SrCoNi(031) surface (Imma)
functional: ML-r²SCAN
adsorption energy of H by r2SCAN: -0.9 eV

PdNiTe3(0001) surface (R-3m)
functional: ML-RPBE
adsorption energy of C by RPBE: 4.7 eV

YPt2Si(001) surface (Cmcm)
functional: ML-RPBE
adsorption energy of H by RPBE: -0.4 eV

Pt2AgGa2(301) surface (P4/mbm)
functional: ML-RPBE
adsorption energy of OOH by RPBE: 3.5 eV

BaSiN2(010) surface (Cmce)
functional: ML-RPBE
adsorption energy of H by RPBE: 0.5 eV

Y3Al3Ga11Co4(110) surface (Fm-3m)
functional: an ML model of the study of adsorption in HSE06 (starting from r²SCAN's structures)
adsorption energy of OH by HSE06: -1.7 eV

Ba2GeO3(001) surface (Immm)
functional: an ML model of the study of adsorption in HSE06 (starting from r²SCAN's structures)
adsorption energy of S by HSE06: -0.3 eV

AgSr2GaS4(102) surface (I-42m)
functional: ML-RPBE
adsorption energy of N by RPBE: 2.2 eV

Sr3Pb2O7(100) surface (Cmcm)
functional: ML-r²SCAN
adsorption energy of F by r2SCAN: 0.7 eV

Sn3(PO4)2(11-1) surface (C2/c)
functional: an ML model of the study of adsorption in HSE06+D4 (starting from r²SCAN's structures)
adsorption energy of H2O by HSE06+D4: -0.8 eV

Rh2GaAs (P21), (10-1) surface
functional: ML-r²SCAN
adsorption energy of H by r2SCAN: -0.2 eV

V3GaC(221) surface (Cmcm)
functional: ML-r²SCAN
adsorption energy of O by r2SCAN: -2.6 eV